Approximate values from a learned model for real and hypothetical materials (not calculations).

crystal & space group & functional & refractive index at long wavelengths \\
\hline
monoclinic Bi$_{2}$SOI$_{2}$ & Pm & ML-r2SCAN+rVV10 shifted to the HSE06 gap & 2.78 \\
triclinic RbSbO$_{3}$ & P$\bar{1}$ & ML-r2SCAN shifted to the HSE06 gap & 1.72 \\
orthorhombic BaCuMn$_{2}$O$_{7}$ & Ama2 & ML-r2SCAN shifted to the HSE06 gap & 2.37 \\
K2CeF4Cl2 & C2/m & ML-r2SCAN+rVV10 shifted to the HSE06 gap & 1.588 \\
K3TaTe4 & I-43m & ML-r2SCAN+rVV10 shifted to the HSE06 gap & 2.45 \\
monoclinic ZnMo$_{3}$SO$_{9}$ & Pm & ML-r2SCAN+U shifted to the HSE06 gap & 2.21 \\
Mg3Cr2H9NO8 & P1 & ML-r2SCAN+rVV10 shifted to the HSE06 gap & 1.71 \\
Ge3As4 & Fd-3m & ML-r2SCAN shifted to the HSE06 gap & 4.06 \\
Sr2CdAs2 & Ibam & ML-r2SCAN+rVV10 shifted to the HSE06 gap & 2.98 \\
BaSnSiO5 & C2/c & ML-r2SCAN shifted to the HSE06 gap & 1.77 \\
rhombohedral SrHg$_{2}$Br$_{6}$ & R$\bar{3}$m & ML-r2SCAN shifted to the HSE06 gap + spin-orbit coupling & 2.00 \\
monoclinic TlLu(SeO$_{4}$)$_{2}$ & C2/m & ML-r2SCAN shifted to the HSE06 gap & 1.74 \\
PO2 & P-1 & ML-r2SCAN+rVV10 shifted to the HSE06 gap & 1.70 \\
tetragonal Sr$_{4}$SnS$_{5}$ & I4/mmm & ML-r2SCAN shifted to the HSE06 gap & 2.69 \\
RbLiWCl6 & C2 & ML-r2SCAN+U+rVV10 shifted to the HSE06 gap & 1.83 \\
Cs3K2US6 & C2/m, no. 12 & ML-r2SCAN+rVV10 shifted to the HSE06 gap & 2.09 \\